Values estimated by a neural network for known or invented materials (not simulated directly):

NaInSeS (space group I2_12_12_1, #24) by ML-r2SCAN+rVV10 → energy separation ΔE to the next valence band 0.326 eV
KTlBeCl4 (space group P4_2/mmc, #131) by ML-r2SCAN+rVV10 → energy separation ΔE to the next valence band 0.011 eV
ZnC6O8N2·2H2O (space group C2/c, #15) by ML-r2SCAN+rVV10 → energy separation ΔE to the next valence band 0.009 eV
BaZnS2 (space group Cm, #8) by ML-r2SCAN → energy separation ΔE to the next valence band 0.250 eV
Ag2LuGaS4 (space group I-4) by ML-r2SCAN → energy separation ΔE to the next valence band 0.141 eV
Na4HgP2 (space group R-3m) by ML-r2SCAN+rVV10 → energy separation ΔE to the next valence band 0.001 eV
Pt2SeO7 (space group Pmn2_1, #31) by ML-r2SCAN+rVV10 → energy separation ΔE to the next valence band 0.010 eV
AgSeCN (space group Pnnm, #58) by ML-r2SCAN → energy separation ΔE to the next valence band 0.007 eV
SrCa2La3Tc3N12 (space group P21/m) by ML-r2SCAN → energy separation ΔE to the next valence band 0.002 eV
Cs2Th(NO3)6 (space group P2_1/c, #14) by ML-r2SCAN → energy separation ΔE to the next valence band 0.000 eV
Cs3TaSe4 (space group Pnma, #62) by ML-r2SCAN+rVV10 → energy separation ΔE to the next valence band 0.001 eV
ZnTiV2O8 (space group C2/c, #15) by ML-r2SCAN → energy separation ΔE to the next valence band 0.018 eV
LaH21C24N2O10 (space group Cmc21) by ML-r2SCAN+rVV10 → energy separation ΔE to the next valence band 0.007 eV
C15H18As2O3 (space group P-1) by ML-r2SCAN+rVV10 → energy separation ΔE to the next valence band 0.025 eV
Ra2Ca3Nb10O30 (space group P1, #1) by ML-r2SCAN → energy separation ΔE to the next valence band 0.008 eV
CdAl3SiN5 (space group P2_1, #4) by ML-r2SCAN → energy separation ΔE to the next valence band 0.014 eV